ML-r2SCAN+rVV10 gives a-Al₃₃C₆₇ (mass density 2.299 g cm⁻³) (remark: a learned potential made the glass) a Young's modulus E of 189 GPa.
ML-r2SCAN and PBEsol+U predicts that Li₄Mg₁₀Ag₆O₁₅ (P2₁) has a static relative permittivity of 10.4.
ML-r2SCAN+rVV10 predicts that C₄H₁₆Mn₃Ni₄Se₄ (C2/c) has an enthalpy of formation of -0.24 eV atom⁻¹.
ML-r²SCAN predicts that a single silver impurity atom in Hf (P6₃/mmc) has a ΔH_sol (elemental solute reference) of 0.45 eV.
ML-r2SCAN+rVV10 predicts that the neutral sulfur vacancy in BiP₃S₆ (P2₁/m) (S-rich growth conditions) has a defect formation enthalpy ΔH_f of 0.92 eV.
ML-r2SCAN+U+rVV10 predicts that an Al₂Mo₃O₁₂(011̄) slab (P1̄) has an E_vac − E_VBM of 8.17 eV.
ML-r²SCAN predicts that Cs₃Rb₃V₂Cd₂Se₁₀ (R3) (T = 300 K) has a lattice thermal conductivity κ_l in the absence of isotopic disorder of 0.240 W/mK.
ML-r2SCAN with HSE06's shift predicts that a-Si₀.₅₃Al₀.₂₉Zr₀.₁₂B₀.₀₆OxNy (N/(N+O) = 0.63) (remark: a learned potential made the glass; this method failed a lab check) has a predicted Tauc gap energy E_T of 3.73 eV.